# Estimates from a network trained on simulations for real and hypothetical materials

CePO₃ (P2₁/m) by ML-r2SCAN+U shifted to the HSE06 gap => Abbe number 44.4
CaReF6 (R-3) by ML-r2SCAN shifted to the HSE06 gap => Abbe number 69
RbNaBaF₆ (P312) by ML-r2SCAN shifted to the HSE06 gap => Abbe number 17.3
C₂H₁₂F₆Bi₂O₆P₂U₂ (P1̄) by ML-r2SCAN+rVV10 shifted to the HSE06 gap => Abbe number 19.9
cubic KSbF₆ by ML-r2SCAN shifted to the HSE06 gap => Abbe number 90
NaSbF₆ (P4₂/mcm) by ML-r2SCAN shifted to the HSE06 gap => Abbe number 87
RbHgRhF₆ (Imma) by ML-r2SCAN shifted to the HSE06 gap => Abbe number 14.2
In₃ZnF₆ (Fm3̄m) by ML-r2SCAN shifted to the HSE06 gap => Abbe number 8.4
YGaS₃ (Pnma) by ML-r2SCAN shifted to the HSE06 gap => Abbe number 13.9
CuH₈C₁₀O₄Sc₆ (P1̄) by ML-r2SCAN+rVV10 shifted to the HSE06 gap => Abbe number 12.2
Sb₃H₉Cl₂Se₅ (P1̄) by ML-r2SCAN+rVV10 shifted to the HSE06 gap => Abbe number 6.5
Dy₂Te₃O₁₂ (C2/c) by ML-r2SCAN shifted to the HSE06 gap => Abbe number 37.1
C₃H₆BiI₂NS₂ (C2/c) by ML-r2SCAN+rVV10 shifted to the HSE06 gap => Abbe number 10.0
LuNbS₄ (C2/m) by ML-r2SCAN shifted to the HSE06 gap => Abbe number 7.2
C25H20F4O8Mo4Hf (I-4) by ML-r2SCAN+rVV10 shifted to the HSE06 gap => Abbe number 12.3
Y₆VCo₃F₂₆ (Cc) by ML-r2SCAN+U shifted to the HSE06 gap => Abbe number 66
MgPtF₆ (R3̄) by ML-r2SCAN shifted to the HSE06 gap => Abbe number 45.4
Ca₃ZnSnWO₉ (P6₃mc) by ML-r2SCAN shifted to the HSE06 gap => Abbe number 29.3
K₆MgS₄ (Cmce) by ML-r2SCAN shifted to the HSE06 gap => Abbe number 16.2
LiNpClF4 (C2/m) by ML-r2SCAN shifted to the HSE06 gap => Abbe number 36.0
Na₃ZnSbS₄ (P2₁/c) by ML-r2SCAN+rVV10 shifted to the HSE06 gap => Abbe number 10.8
C₂H₈NO₃P (P2₁2₁2₁) by ML-r2SCAN shifted to the HSE06 gap => Abbe number 78
Ra₄Sn₃Sb₄O₂₀ (P1̄) by ML-r2SCAN with independent particles and G0W0's gap => Abbe number 37.0
KLuCl4 (P2/c) by ML-r2SCAN+rVV10 shifted to the HSE06 gap => Abbe number 43.9
KLiCdS₂ (I4̄m2) by ML-r2SCAN shifted to the HSE06 gap => Abbe number 14.1
K₂CsRh₃F₁₂ (R3̄m) by ML-r2SCAN shifted to the HSE06 gap => Abbe number 17.7
K₂ThCrO₆ (Fm3̄m) by ML-r2SCAN shifted to the HSE06 gap => Abbe number 6.4
AgAlP₂S₆ (C2) by ML-r2SCAN+rVV10 shifted to the HSE06 gap => Abbe number 14.7
Ca₂CuMoO₆ (P2₁/c) by ML-r2SCAN+U shifted to the HSE06 gap => Abbe number 9.4
RhCr₂VO₆ (R3) by ML-r2SCAN+U shifted to the HSE06 gap => Abbe number 9.9
ZnNa₄C₄O₄ (C2/c) by ML-r2SCAN shifted to the HSE06 gap => Abbe number 29.2
C7H5F5OTi (P-1) by ML-r2SCAN+rVV10 shifted to the HSE06 gap => Abbe number 14.4